Predictions of a model fitted to DFT for known or invented materials:

With ML-r²SCAN+rVV10, we obtain for R-3 Mo3Te4(11-20) on P6/mmm BaAg5(11-21) (remark: this method failed a lab check) an interface separation energy of 1.16 J m⁻².

Calculations on the 1L-BiOBr/IrTe2 interface with ML-r²SCAN+rVV10 with HSE06 band edges (remark: this method failed a lab check) yield an n-SBH of 0.17 eV.

Calculations on H vacancy diffusion in C8H14 (space group P21/c) (path: the easiest) with ML-HSE06 on a learned potential's paths yield a migration energy of 0.53 eV.

Calculations on SrInBr2Cl (space group P21/m) with ML-r²SCAN+rVV10 (remark: without LO-TO splitting) yield a maximum zone-center phonon frequency (no LO-TO splitting) of 216 1/cm.

Calculations on Ga–Ge–Te–Se glass (33 at.% Ga, 12 at.% Ge, 18 at.% Te and 37 at.% Se) with ML-HSE06 (remark: a learned potential made the glass) yield an estimated band gap excluding tail states of 2.05 eV.

With ML-r²SCAN+U, we obtain for a neutral vacant O site in Tl8Ru8O27 (space group C2) (O-rich chemical potentials) a formation energy E_f of 0.62 eV.

Calculations on the (061) surface of ZrZn2 (space group Cmmm) with ML-RPBE yield a RPBE ΔE_ads(*H) of -0.60 eV.

Calculations on a (010)-oriented HfSnAs3Pd6Se4 surface (space group P1) with ML-r2SCAN yield a surface energy of 0.56 J m⁻².